Within ML-r2SCAN+U, Sc3Co3Cu4Pd2O15 [Cc] (at 300 K) is found to have a lattice contribution to thermal conductivity in the isotopically pure limit of 9.6 W m⁻¹ K⁻¹.

La9Y2C5Se6 [R-3m] was studied in ML-DFT (r2SCAN), where its average linear thermal expansion coefficient at 300 K equals 9.6 ×10⁻⁶ K⁻¹.

Ni(111) on NaCl(001) (rock salt structure) was studied in ML-r2SCAN+rVV10 with HSE06 band edges, where its n-type barrier height equals 2.73 eV.

Within ML-DFT (r2SCAN), amorphous As42Ge26Se32 (remark: a learned potential made the glass) is found to have a low-frequency dielectric constant of 14.1.

GaSiMoO6 [P4_2nm] was studied in ML-r2SCAN+U and HSE06, where its static relative permittivity equals 23.7.

Within ML-DFT (r2SCAN), a ScGa3/AlP(001) Schottky junction is found to have an energy per unit interface area of 0.45 J m⁻².

Within ML-DFT (r2SCAN), amorphous Co78Ni22 (remark: a learned potential made the glass) is found to have a formation energy per atom of 0.10 eV/atom.

amorphous Si0.82La0.18OxNy (N/(N+O) = 0.22) was studied in an ML model of a learned potential, where its mass density ρm equals 3.27 g/cc.

Within ML-r2SCAN+rVV10 with HSE06 band edges, Fm-3m TmN(100) on Pnma Ca2Si(100) (remark: 4f levels left out) is found to have a valence band offset of TmN with respect to Ca2Si of -1.20 eV.

I4/mmm In(001) on Pnma LaBO3(101) was studied in ML-r2SCAN+rVV10 with HSE06 band edges (remark: this method failed a lab check), where its n-type barrier height equals 2.83 eV.

Within ML-r2SCAN+rVV10, TeO2(SeO4) [P2_1/c] is found to have a formation enthalpy of -0.77 eV/atom.

Within ML-HSE06 + SOC, GaAs0.8125Sb0.1875/Al0.6875Ga0.3125Sb on GaAs(001) (remark: this method failed a lab check) is found to have a valence band offset of GaAs0.8125Sb0.1875 with respect to Al0.6875Ga0.3125Sb of -0.56 eV.

NSI [R3m] was studied in ML-HSE06+D3, where its ε∞ equals 6.52.

Ta2PtC2 [I4/mmm] was studied in ML-DFT (r2SCAN), where its estimated bandgap energy equals 0.00 eV.

Within ML-DFT (r2SCAN), SrSn3O4(211) [Pm-3n] is found to have a surface formation energy of 0.36 J m⁻².

NbGa3 [Pm-3m] was studied in ML-r2SCAN, quasi-harmonic to first order, where its αV/3 at 300 K (r2SCAN) equals 14.0 ×10⁻⁶ K⁻¹.